Machine-learning estimates (not simulated directly):

We ran ML-r2SCAN+U on KMoCl6 (Cm) and found that its formation energy is -1.27 eV/atom.